Machine-learning estimates, not calculations

{"formula": "C", "sg": "Fd-3m", "case": "Mg on the C site next to Pd substituting for C", "xc": "ML-predicted HSE06", "remark": "shallow levels aren't counted", "+2/+1 level, VBM-referenced [eV]": 0.32}
{"formula": "hexagonal La2O3", "sg": "P-3m1", "case": "single C atom replacing O with a single La vacancy as its nearest neighbour", "xc": "estimated HSE06", "remark": "shallow levels aren't counted", "ε(-1/-3) above the valence band maximum [eV]": 3.82}
{"formula": "wurtzite GaN", "case": "Ca on Ga's site next to Ge on Ga's site", "xc": "ML-estimated HSE06", "remark": "shallow levels aren't counted", "transition level above valence band (+1/0) [eV]": 0.18}
{"formula": "zinc-blende ZnS", "sg": "F-43m", "case": "Y at a site normally held by Zn next to the Na interstitial", "xc": "ML-estimated HSE06", "remark": "shallow levels aren't counted", "transition level for +2/0 relative to the VBM [eV]": 2.71}
{"formula": "monoclinic HfO2", "case": "complex of In substituting for Hf and a N interstitial", "xc": "surrogate HSE06", "remark": "shallow levels aren't counted", "0/-2 ionization level above the VBM [eV]": 2.89}
{"formula": "monoclinic ZrO2", "case": "Mn substituting for Zr paired with Y in place of one Zr atom", "xc": "ML-HSE06", "remark": "shallow levels aren't counted", "ε(+2/+1) − E_V [eV]": 0.26}
{"formula": "zircon, ZrSiO4", "case": "nearest-neighbor pair of P on the O site and Fe substituting for Zr", "xc": "ML-predicted HSE06", "remark": "shallow levels aren't counted", "transition level for 0/-1 relative to the VBM [eV]": 3.14}
{"formula": "bixbyite In2O3", "sg": "Ia-3", "case": "Zn_In substitutional defect adjacent to Cl occupying one O site", "xc": "estimated HSE06", "remark": "shallow levels aren't counted", "transition level above valence band (+1/0) [eV]": 0.39}
{"formula": "zinc-blende CdTe", "sg": "F-43m", "case": "one P atom in place of a host Cd atom paired with a single Be atom replacing Cd at nearest-neighbour distance", "xc": "ML-HSE06", "remark": "shallow levels aren't counted", "+1/-1 level, VBM-referenced [eV]": 1.31}
{"formula": "α-quartz SiO2", "case": "As_Si substitutional defect with substitutional Fe on the Si site as its nearest neighbour", "xc": "ML-estimated HSE06", "remark": "shallow levels aren't counted", "transition level above valence band (+1/0) [eV]": 1.12}
{"formula": "α-Al2O3", "case": "substitutional Ta on the Al sublattice paired with a missing O atom", "xc": "ML-predicted HSE06", "remark": "shallow levels aren't counted", "transition level above valence band (+4/+2) [eV]": 2.38}
{"formula": "cubic Y2O3", "sg": "Ia-3", "case": "interstitial Co next to interstitial Li", "xc": "ML-HSE06", "remark": "shallow levels aren't counted", "location of ε(+4/+3) above the valence band edge [eV]": 0.6}
{"formula": "2H-AlN", "case": "nearest-neighbour pair of a single Hf atom replacing Al and one Li atom in an interstitial position", "xc": "surrogate HSE06", "remark": "shallow levels aren't counted", "transition level above valence band (0/-1) [eV]": 5.23}
{"formula": "rutile GeO2", "case": "N on the O site paired with Sc at a Ge site", "xc": "ML-estimated HSE06", "remark": "shallow levels aren't counted", "transition level above valence band (+4/+3) [eV]": 0.76}
{"formula": "h-BN", "sg": "P63/mmc", "case": "complex of substitutional Cu on the B site and the N-on-B substitution at nearest-neighbour separation", "xc": "surrogate HSE06", "remark": "shallow levels aren't counted", "0/-1 level, VBM-referenced [eV]": 2.47}
{"formula": "α-BeO", "case": "interstitial F atom paired with the Co_i defect at nearest-neighbour distance", "xc": "ML-HSE06", "remark": "shallow levels aren't counted", "transition level above valence band (+2/+1) [eV]": 1.7}